None of the values below was calculated or measured; each is a machine-learned estimate of what the named method would yield. Some random noise has been added.

The ML-HSE06 result for the binding energy (neutral pair relative to its separate neutral parts, positive if bound) of Li at an interstitial site adjacent to S at a site normally held by O in MgO (Fm-3m) is 0.26 eV.
Here the work of separation for the Al(111)/TiSi-ended Ti5Si3(0001) (Mn5Si3 structure) interface with B at a coverage of 0.71 ML (remark: this method has passed no lab check, and failed one on pairs that react) is given by ML-r2SCAN+rVV10 as 2.37 J/m².
Next is an overlayer of Be(0001) on Ti-ended aluminium diboride-type TiB2(0001) with Cl at 6.3 atoms per nm² at the buried interface (remark: this method has passed no lab check, and failed one on pairs that react), where ML-r2SCAN+rVV10 puts the separation energy per unit area (after relaxation, impurity kept on the side that minimizes the energy) at about 0.4 J/m².
ML-HSE06 puts the defect-pair binding energy for a defect pair in monolayer MoS2 with Cl occupying one S site next to Br on the S sublattice (remark: all defects neutral) at about 0.94 eV.
For the binding energy (cost of moving the two defects far apart, all species neutral) for the first-neighbour pair formed by a vacant In site and one vanadium atom in place of a host In atom in bixbyite In2O3, the ML-HSE06 value is about 3.9 eV.
For the As_Si substitutional defect where YPt2 meets Si(110) (remark: an idealized interface), the interface segregation energy (referenced to the dopant inside the semiconductor, negative if the best interface site attracts it) expected from ML-r2SCAN is -0.8 eV.
Property: relaxed film-substrate work of separation; system: the Zn(0001)/corundum-type Al2O3(0001) interface with Cl at an areal density of 3.8 nm^-2 (remark: not checked against measurements); ML-r2SCAN value: 0.26 J/m2.
For substitutional Sb on the Si site at an interface site in the NbGe2/Si(111) stack (remark: an idealized interface), the ML-r2SCAN interfacial dopant segregation energy is about -1.1 eV.
The ML-HSE06 data give the neutral-state binding energy for the 1NN complex of the F-on-Ge substitution with the Cu_Ge substitutional defect in SiGe as about 1.20 eV.
The short answer is that the ML-r2SCAN segregation energy (dopant energy at the best interface site minus that inside the semiconductor) for the S-on-Si substitution at the interface that Si(001) forms with ScGa2 (relaxed from COD 1523235) (remark: an idealized interface) is -2.4 eV.
The table lists the ML-r2SCAN dopant segregation energy for a substitutional Zn atom where Yb meets Si(110) (remark: an idealized interface) as about -1.8 eV.
The ML-HSE06 number for the binding energy (neutral pair relative to its separate neutral parts, positive if bound) of a single Mn atom replacing Ge directly beside the Be-on-Ge substitution in quartz-type GeO2 is 2.79 eV.
For reference, the ML-r2SCAN+rVV10 relaxed separation energy per unit area for TiN(001) deposited over 4.5e14 atoms/cm² of O on C40-type TaSi2(10-11) (remark: this method has passed no lab check, and failed one on pairs that react) is about 1.4 J/m².
The short answer is that the ML-HSE06 binding energy for the 1NN complex of the Co interstitial with P occupying one N site in wurtzite AlN (remark: all defects neutral) is 1.72 eV.
The ML-r2SCAN prediction for the segregation energy (negative when the best interface site is more stable than a site inside the semiconductor) of the As_Si substitutional defect at the plane of contact between Hf5Si3 and SiGe(110) (remark: an idealized interface) is -1.0 eV.
